A fitted model's guesses for known or invented materials:

* monolayer GaS on Ag(110): ML-r²SCAN+rVV10 with HSE06 band edges (remark: this method failed a lab check) φ_Bn 0.39 eV
* amorphous indium gallium oxide (In0.68Ga0.32O1.5): an ML model of a learned potential specific mass 4.77 g/cm3
* YIr–diamond(111) interface: ML-r²SCAN with HSE06 band edges (remark: this method failed a lab check) φ_Bn 4.18 eV
* Cu3KO6Sn2 in Fmmm, (110) surface: ML-r2SCAN surface energy σ 0.67 J/m²
* HfP2O7 in Pnnm: ML-r2SCAN high-frequency dielectric constant 2.61
* Hf5W2 in I4/mmm: ML-r2SCAN B_0 134 GPa
* Sr2B2O5(101) (P21/c) on a TaN(100) (Fm-3m) substrate: ML-r²SCAN+rVV10 (remark: this method failed a lab check) work of separation 0.99 J/m²
* RhSr2Zn3 in Pmm2, (001) surface: ML-r2SCAN ΔE_F* (r2SCAN) -2.72 eV
* zirconium tungstate in P-3m1: ML-r²SCAN+rVV10 (remark: without LO-TO splitting) highest-frequency Γ mode without LO–TO splitting 1035 cm-1
* SrAu2F8 in I422: ML-r2SCAN (remark: without LO-TO splitting) highest-frequency Γ mode without LO–TO splitting 597 cm-1
* single-layer MoSe2/VS2: ML-r²SCAN+rVV10 unrelaxed work of separation W_sep 0.35 J/m²
* Hf3BN2 in Immm, (112) surface: ML-r2SCAN ΔE_H* (r2SCAN) -0.51 eV
* GeRhPdSn2 in P4/nmm: ML-HSE06 predicted bandgap energy 0.00 eV
* junction between SrZrO3 and SrSnO3, coherently strained to (001)-oriented LaLuO3: an ML model of a dielectric-dependent hybrid with spin–orbit coupling (remark: this method failed a lab check) valence band offset ΔE_v (positive if lower in SrSnO3) 0.04 eV
* GeLiO5Sb in Cc, (010) surface: an ML model of the study of adsorption in HSE06+D4 (starting from r²SCAN's structures) HSE06-D4 E_ad of H -1.26 eV
* Al-ended Ti2AlC(0001) covered by Ir(001): ML-r²SCAN+rVV10 (remark: this method failed a lab check) work of separation 5.48 J/m²